Neural-network predictions for real and hypothetical materials (not first-principles results):

Within ML-r2SCAN, HfV2O7 in R-3m (temperature: 300) is found to have a mean lattice thermal conductivity with one isotope of each element at 300 K by the Boltzmann equation in r2SCAN of 1.74 W/(m K).

Within ML-r2SCAN+rVV10, Al10Si3Ge2Te5 in I-42d, no. 122 (temperature: 300) is found to have a mean lattice thermal conductivity with one isotope of each element at 300 K by the Boltzmann equation in r2SCAN of 13.9 W/(m K).

Within ML-r2SCAN+rVV10, Al4SnSb2S in I-42m, no. 121 is found to have a mean lattice thermal conductivity with one isotope of each element at 300 K by the Boltzmann equation in r2SCAN of 15.8 W/(m K).

Ba4Sn2TaSbO13 in P2_1, no. 4 (temperature: 300) was studied in ML-r2SCAN, where its mean lattice thermal conductivity with one isotope of each element at 300 K by the Boltzmann equation in r2SCAN equals 3.8 W/(m K).

Ba2Sr2Nd4S5O5 in Cmc2_1, no. 36 (300 K) was studied in ML-r2SCAN, where its isotopically pure lattice thermal conductivity equals 2.40 W/(m K).

InGa3S5 in C2, no. 5 was studied in ML-r2SCAN+rVV10, where its mean lattice thermal conductivity with one isotope of each element at 300 K by the Boltzmann equation in r2SCAN equals 1.16 W/(m K).

Within ML-r2SCAN+rVV10, SiSbTe3 in P-31m is found to have a mean lattice thermal conductivity with one isotope of each element at 300 K by the Boltzmann equation in r2SCAN of 2.02 W/(m K).

Ta2Fe3AlSb in Pnma, no. 62 (300 K) was studied in ML-r2SCAN, where its isotopically pure lattice thermal conductivity equals 9.8 W/(m K).

Lu4C3 in I-43d, no. 220 (temperature: 300) was studied in ML-r2SCAN, where its mean lattice thermal conductivity with one isotope of each element at 300 K by the Boltzmann equation in r2SCAN equals 5.6 W/(m K).

Within ML-r2SCAN, VCu2WSe2O11 in P-1 (temperature: 300) is found to have a mean lattice thermal conductivity with one isotope of each element at 300 K by the Boltzmann equation in r2SCAN of 2.30 W/(m K).

Sr3Ca3In4As8 in C2/c, no. 15 (temperature: 300) was studied in ML-r2SCAN, where its mean lattice thermal conductivity with one isotope of each element at 300 K by the Boltzmann equation in r2SCAN equals 1.06 W/(m K).

Within ML-r2SCAN+D4, gadolinium(III) telluride (Gd2Te3) in C2/c, no. 15 is found to have a mean lattice thermal conductivity with one isotope of each element at 300 K by the Boltzmann equation in r2SCAN of 1.74 W/(m K).